Output of a DFT surrogate for possibly hypothetical materials:

* Zn(0001) deposited on MgSiN2(100): ML-r2SCAN+rVV10 with HSE06 band edges (remark: this method failed a lab check) electron barrier 3.00 eV
* LiTaO3 [R3c], Ti-on-Ta substitution (Ti_Ta): an ML model of the study of a defect (r2SCAN, against HSE06's band edges) (remark: further charges may be stable) defect's formation energy in mid-gap, under the growth that favours it 0.29 eV
* Mo(110) on WB(112) (α-MoB structure): ML-r2SCAN+rVV10 (remark: this method failed a lab check) work of separation 5.06 J/m²
* Sc2Al2Zn11Ag11 [C2/m]: ML-r2SCAN estimated band gap 0.00 eV
* WIr3/β-Ga2O3(010) interface: ML-r2SCAN with HSE06 band edges (remark: this method failed a lab check) electron barrier 0.75 eV
* TmGdO3 [Pm-3m]: ML-r2SCAN bulk modulus 162 GPa
* junction between SrHfxTi1−xO3 (x = 0.5) and LaLuO3, coherently strained to (001)-oriented SrHf0.5Ti0.5O3: an ML model of a dielectric-dependent hybrid with spin–orbit coupling (remark: this method failed a lab check) hole barrier from the first layer into the second -0.62 eV
* LuAl2 [Fd-3m]: ML-r2SCAN resistivity at 300 K 23.8 μΩ cm